amorphous Te-Ge (14 at.% Ge, balance Te) | ML-r2SCAN+D3 (remark: a learned potential made the glass) | estimated gap without tail states 0.9 eV
TlSrBiMg3In2O12 (space group R3), carriers: electrons | ML-HSE06 with spin-orbit coupling where it matters, over all directions | electron effective mass 0.4 m_e
Ge2Nb5N3 (space group R-3m), neutral Ge vacancy, Ge-rich | ML-DFT (r2SCAN) | formation energy 1.0 eV
ilmenite-type CaSnO3(01-12)/KPrO2(10-14) heterostructure | ML-r2SCAN+rVV10 with HSE06 band edges (remark: 4f levels left out) | valence offset (film less substrate) -0.8 eV
amorphous tellurium strontium hafnium oxide (Sr/(Te+Sr+Hf) = 0.4, Hf/(Te+Sr+Hf) = 0.19) | ML-r2SCAN+rVV10 (remark: a learned potential made the glass) | density 5.7 g/cm³
amorphous boron phosphorus oxide (P/(B+P) = 0.41) | ML-r2SCAN with HSE06's shift (remark: a learned potential made the glass; this method failed a lab check) | estimated Tauc gap 7.6 eV
film of TiW(100) [bcc (100)] on MgSe2(110) | ML-r2SCAN+rVV10 (remark: this method failed a lab check) | work of separation 3.5 J/m²
TlGe3S2 (space group C2/m) | ML-r2SCAN+rVV10 | bulk modulus 35 GPa